Estimated by a model fitted to DFT

compound; symmetry; case; method; result
germanium; -; nearest-neighbor pair of a Hf_Ge substitution and Ga at a Ge site; estimated HSE06; binding energy (positive if they attract) (between neutral defects) -0.02 eV
α-Al2O3; -; substitutional silver on the aluminum sublattice next to an oxygen atom at an interstitial site; ML-predicted HSE06; binding energy (positive if they attract) (between neutral defects) 1.36 eV
polar orthorhombic HfO2; -; La on the Hf sublattice as a nearest neighbour of S substituting for O; surrogate HSE06; binding energy (positive if they attract) (Fermi level at the conduction band's bottom) 0.22 eV
orthorhombic Si2N2O; -; nearest-neighbor pair of P at a Si site and a Cl atom occupying a N site; ML-predicted HSE06; binding energy associated with Cl_N(-2) + P_Si(-1) → Cl_N–P_Si(-3) 1.26 eV
3C-SiC; -; vacancy on the Si sublattice paired with interstitial F at nearest-neighbour distance; ML-predicted HSE06; pair binding energy for a Fermi level at mid-gap 3.23 eV
zinc-blende GaAs; -; 1NN complex of one K atom in an interstitial position with one Ca atom in place of a host Ga atom; estimated HSE06; charge-neutral pair binding energy 1.8 eV
β-Ga2O3; -; 1NN complex of Re at a site normally held by Ga with one Ti atom in place of a host Ga atom; surrogate HSE06; energy gain upon Re_Ga(+1) + Ti_Ga(0) → Re_Ga–Ti_Ga(+1) 0.12 eV
cubic O3Y2; No. 206; interstitial H adjacent to interstitial vanadium; estimated HSE06; association energy (energy released on pairing) for H_{i}⁻¹ + vanadium_{i}⁰ → (H_{i}-vanadium_{i})⁻¹ 0.25 eV